README: all listed values are machine-learned estimates of what the stated method would give and should not be cited as calculations or measurements. Some random noise has been added.

ML-predicted r2SCAN+rVV10 predicts the relaxed work of separation (cost per unit area of detaching the film, with the impurity on the more favourable face) for Sn(100) on TiSi(210) (FeB structure) with 10.3 atoms/nm² of O between them (remark: this method has passed no lab check, and failed one on pairs that react) to be 0.7 J/m2.
We report the ML-predicted HSE06 defect-defect binding energy for Fe substituting for Hf immediately neighbouring an interstitial S atom in polar orthorhombic HfO2 (remark: all defects neutral) as 4.4 eV.
The ML-predicted r2SCAN interfacial segregation energy (energy at the preferred interface site, taking the semiconductor interior as zero) for the TiCr2 (relaxed from COD 1525361)/Si(111) interface with the S interstitial (remark: an idealized interface) is about -1.5 eV.
The ML-predicted r2SCAN data give the interface segregation energy for a single Se atom replacing Si where ZrCr2 meets Si(001) (remark: an idealized interface) as -1.92 eV.
The work of adhesion (energy per area to part the interface into relaxed surfaces, leaving the impurity where the energy is lower) that ML-predicted r2SCAN+rVV10 assigns to an interface holding 3.9 atoms of H per square nanometre between Ta(110) and C-ended Ti3AlC(111) (antiperovskite structure) (remark: this method has passed no lab check, and failed one on pairs that react) is 4.9 J/m2.
For a system consisting of the ScGe/Si(110) heterointerface hosting Hf at an interstitial site (remark: an idealized interface), the ML-predicted r2SCAN interfacial segregation energy (energy at the preferred interface site, taking the semiconductor interior as zero) is -2.4 eV.
At the ML-predicted r2SCAN level, the best-site segregation energy (interface minus semiconductor interior) for the Ni_i defect where YIn (relaxed from COD 1539397) meets Si(111) (remark: an idealized interface) is -1.52 eV.
For a single W interstitial at the plane of contact between Hf and Ge(110) (remark: an idealized interface), the segregation energy (best interface site versus semiconductor bulk, negative values favour pile-up) at the ML-predicted r2SCAN level of theory is -4.2 eV.
When the Cu_i defect located at the Si(111)/Cu boundary (remark: an idealized interface) is treated with ML-predicted r2SCAN, the segregation energy (final minus initial energy as the dopant leaves the semiconductor interior for the best interface site) is about -0.9 eV.
The ML-predicted r2SCAN result for the best-site segregation energy of PdCu on Ge(001) with a single Te atom replacing Ge at the interface (remark: an idealized interface) is -2.29 eV.
Checked the ML-predicted r2SCAN+rVV10 relaxed separation work (lower of the values for leaving the impurity on the film or on the substrate) for Au(001) deposited over B at a dose of 1.0e15 cm^-2 on MoB2(10-14) (rhombohedral MoB2 structure) (remark: this method has passed no lab check, and failed one on pairs that react) and got 2.07 J/m².
Q: What is the ML-predicted r2SCAN dopant segregation energy (best interface site relative to the semiconductor interior, negative if the interface is preferred) for a single C interstitial where La meets Ge(110) (remark: an idealized interface)? A: about -2.5 eV.
The entry for a single B atom replacing Ge directly beside substitutional Br on the Ge site in germanium records the ML-predicted HSE06 association energy (energy released on pairing, with all species neutral) as 0.67 eV.
The short answer is that the ML-predicted r2SCAN segregation energy (negative when the best interface site is more stable than a site inside the semiconductor) for one Ni atom in an interstitial position at the buried interface of Sc-covered SiGe(110) (remark: an idealized interface) is -1.75 eV.
Our ML-predicted r2SCAN+rVV10 estimate of the interfacial work of separation (both surfaces relaxed, impurity retained by the one that binds it more strongly) for Pd(001) on Y2O3(110) (bixbyite structure) with 2.5e14 atoms/cm² of O trapped beneath the film (remark: this method failed a lab check: a work of adhesion's change between two substrates) is 1.7 J/m².
Next is CuAu(101) bonded to α-MoB-type MoB(112) with 9.1 Mg atoms per square nanometre in between (remark: not checked against measurements), where ML-predicted r2SCAN puts the relaxed work of separation at 1.9 J/m2.
